Estimates, from a fitted model

# ML-estimated bandgap [electron-volts]; ML-estimated highest phonon frequency [cm⁻¹]; ML-estimated bulk modulus [GPa]
K₀.₃Ba₂.₇Sb₂S₇: 2.10 386 29.4
S₃Se: 2.26 447 10.5
Rb₂SrSe₁.₉₅Te₀.₀₅O₈: 4.77 907 36.6
BiCl₁₀N₃P₂S: 2.70 1161 11.5
MnAsSe3: 1.58 292 32.6
NaO₆Si₂Tm: 7.08 1085 96
Sm₀.₉₅Gd₀.₀₅V₂BO₈: 3.27 1163 106
AgAs₃PbSe₆: 1.20 249 32.7
Ga2Se0.15S2.85: 2.97 406 45.7
Mg₄S₆Sn: 2.90 390 57
Mg₁.₉₆Zn₀.₀₄Si: 0.87 287 54
Rb₀.₅Cs₀.₅OsS₃: 0.84 463 23.3
Rb3SBr0.34I0.66: 3.09 187 14.4
Ge₀.₈₁Sn₀.₁₉O₂: 4.29 888 226
FSeSrZn: 2.76 310 60
EuSc4Zn3O12 (space group Im-3): 3.30 702 168